Formula, Symmetry, Method, Visible light transmittance of a 10 nm film [%]
Pt2NiMg, I4/mmm, ML-r2SCAN, 21.0
Al2GaSc5, I4/mcm, ML-r2SCAN, 38.3
SnGaNb2, R-3m, ML-r2SCAN, 22.2
Si3Al4Ga, I4/mmm, ML-r2SCAN, 9.6
La2PdIr5, Pbam, ML-r2SCAN, 21.8
TaNbWRe, F-43m, ML-r2SCAN, 19.7
Sn2PdBa8, P21/c, ML-r2SCAN, 34.9
InAu2GeTe4, I-4, ML-r²SCAN+rVV10, 41.4
Pr6PdNi5, Cmmm, ML-r2SCAN, 23.8
LuSb4Te7, P-3m1, ML-r²SCAN+rVV10, 9.9
PdCuO3, P3m1, ML-r2SCAN, 37.9
Sc3Zr10Hf2N5, P-31m, ML-r2SCAN, 30.2
AuSr3O8, C2/m, ML-r²SCAN+rVV10, 79.8
YNiGa5, P4/mmm, ML-r2SCAN, 14.8
Hf2Al, Pnma, ML-r2SCAN, 21.6
Sn4PtRh3La2, P-4m2, ML-r2SCAN, 36.2
Pd2YCaP2, P-3m1, ML-r2SCAN, 40.7
Ta5Mn2B6Mo5, Cmcm, ML-r2SCAN, 17.9
PtNiCaGe2, I-4m2, ML-r2SCAN, 43.5
ZnMg2Sc, I4/mmm, ML-r2SCAN, 28.7
Sc3RhZn8, R3m, ML-r2SCAN, 25.7
N2Zn2Sn, P4/mbm, ML-r2SCAN, 49.9
Ti4IrZn3, P4/mmm, ML-r2SCAN, 23.2
Ga6Ag2Pd, C2/m, ML-r2SCAN, 14.3